{"formula": "V6Si4O17 (1 0 1) surface", "sg": "#1", "case": "from the bulk band edges", "xc": "ML-hybrid DFT (HSE06)", "ionization potential (IP) [eV]": 6.06}
{"formula": "Si2Ni2BiSbAs2", "sg": "#9", "case": "V_As, optimal growth conditions for forming the defect", "xc": "ML-r2SCAN+rVV10 with HSE06 band edges", "remark": "further charges may be stable", "formation energy for EF in the middle of the band gap [eV]": 1.85}
{"formula": "Im-3m K(100) on I4/mmm La2O2Te(102), fit 2", "xc": "ML-r2SCAN+rVV10", "remark": "this method failed a lab check", "work of separation [J/m2]": 0.39}
{"formula": "Pd2CoLa3Li3 (10-10) surface", "sg": "#189", "xc": "ML-r2SCAN+rVV10", "surface energy γ [J/m2]": 0.90}
{"formula": "PtCdSn2", "sg": "#225", "case": "Cd/Pt site exchange, charge: 0", "xc": "ML-DFT (r2SCAN)", "formation energy of a close antisite pair [eV]": 0.73}
{"formula": "Al2TeO6 (0001) surface", "sg": "#150", "case": "from the bulk band edges", "xc": "ML-DFT (r2SCAN)", "ionization potential (IP) [eV]": 7.94}
{"formula": "barium copper sulfur fluoride", "sg": "#129", "case": "Mg_Cu", "xc": "ML-DD-RSH-CAM", "remark": "further charges may be stable", "donor level (+1/0) above Ev [eV]": 3.31}
{"formula": "single-layer WSi2N4 supported on IrO2(110)", "xc": "ML-r2SCAN+rVV10", "work of separation without relaxation [J/m2]": 0.55}
{"formula": "Sr2PbP2O8", "sg": "#166", "xc": "ML-DFT (r2SCAN)", "hole effective mass mp* [mₑ]": 2.86}
{"formula": "WC-type ZrTe(11-20)/orthorhombic SnS(100) stack", "xc": "ML-r2SCAN+rVV10 with HSE06 band edges", "remark": "this method failed a lab check", "Schottky barrier height for electrons [eV]": 0.25}
{"formula": "Sn2GaAu6 (1 1 -1) surface", "sg": "#12", "xc": "ML-DFT (PBEsol)", "workfunction [eV]": 4.58}
{"formula": "HfCaF6", "sg": "#128", "xc": "ML-r2SCAN+rVV10", "bulk modulus [GPa]": 61}
{"formula": "Cu2Mg2Ba3P4", "sg": "#164", "xc": "ML-DFT (r2SCAN)", "hole effective mass mp* [mₑ]": 0.39}
{"formula": "Na3Al2Si3Ag3F24", "sg": "#14", "xc": "ML-hybrid DFT (HSE06)", "predicted energy band gap [eV]": 5.20}
{"formula": "GaCdAgSe3 (0 1 0) surface", "sg": "#8", "xc": "ML-DFT (r2SCAN)", "surface energy γ [J/m2]": 0.32}
{"formula": "SrCu3Ru4O12", "sg": "Im-3", "xc": "ML-r2SCAN, quasi-harmonic to first order", "average linear CTE at 300 K (r2SCAN) [ppm/°C]": 6.8}
{"formula": "Mg2MnO4", "sg": "P-1", "case": "interstitial H", "xc": "ML-r2SCAN with HSE06 band edges", "remark": "further charges may be stable", "acceptor level (0/-1) above Ev [eV]": 3.43}
{"formula": "Ac2Cu2Si3", "sg": "C2", "xc": "ML-DFT (r2SCAN)", "ħω_p [eV]": 2.35}
{"formula": "LaSc3Cr4O12", "sg": "P42/nmc", "xc": "ML-r2SCAN+U", "remark": "without LO-TO splitting", "ω_max(Γ) [cm-1]": 744}
{"formula": "PtPd2Te6 (3 0 -1) surface", "sg": "#12", "xc": "ML-DFT (r2SCAN)", "workfunction [eV]": 4.93}
{"formula": "Mn3ReC (1 1 1) surface", "sg": "#221", "xc": "ML-DFT (r2SCAN)", "surface energy γ [J/m2]": 2.28}
{"formula": "BiSn3Sb4 (2 0 1) surface", "sg": "#65", "xc": "ML-r2SCAN+rVV10", "workfunction [eV]": 4.35}
{"formula": "Cr3Zr2Si4", "sg": "#14", "xc": "ML-DFT (PBEsol)", "bulk modulus [GPa]": 192}
{"formula": "BaSnO3/LaGa0.5Sc0.5O3 heterostructure, coherently strained to (001)-oriented PbHfO3", "xc": "an ML model of a dielectric-dependent hybrid + spin-orbit coupling", "remark": "this method failed a lab check", "valence band offset ΔEv (positive if lower in LaGa0.5Sc0.5O3) [eV]": -0.54}